Values estimated by a neural network for materials that may not exist:

Ca3Pd2P3 (space group Cmcm) by ML-r²SCAN => resistivity × MFP along the best axis 18 ×10⁻¹⁶ Ω m²
IrIn31Sb32 (space group Cm) by ML-r²SCAN => resistivity × MFP along the best axis 156 ×10⁻¹⁶ Ω m²
Au5InGa (space group P4/mmm) by ML-r²SCAN => resistivity × MFP along the best axis 10 ×10⁻¹⁶ Ω m²
TbPt2Si2 (space group I4/mmm) by ML-r²SCAN => resistivity × MFP along the best axis 9 ×10⁻¹⁶ Ω m²
Cr2AuS (space group Cmcm) by ML-r²SCAN => resistivity × MFP along the best axis 19 ×10⁻¹⁶ Ω m²
Ba6RhPd3 (space group P21/c) by ML-r²SCAN => resistivity × MFP along the best axis 40 ×10⁻¹⁶ Ω m²
ZrSc2Zn7Cu6 (space group P4/mmm) by ML-r²SCAN => resistivity × MFP along the best axis 11 ×10⁻¹⁶ Ω m²
Zr5TiGaGe8Sb (space group P31m) by ML-r²SCAN => resistivity × MFP along the best axis 19 ×10⁻¹⁶ Ω m²
CeC2Si2 (space group I4mm) by ML-r²SCAN => resistivity × MFP along the best axis 31 ×10⁻¹⁶ Ω m²
Mg4Ag4IrRh (space group P63/mmc) by ML-r²SCAN => resistivity × MFP along the best axis 13 ×10⁻¹⁶ Ω m²
LaNi2Pt3 (space group P6/mmm) by ML-r²SCAN => resistivity × MFP along the best axis 11 ×10⁻¹⁶ Ω m²
BaSr5Zn3Ag6Pd13 (space group Imm2) by ML-r²SCAN => resistivity × MFP along the best axis 20 ×10⁻¹⁶ Ω m²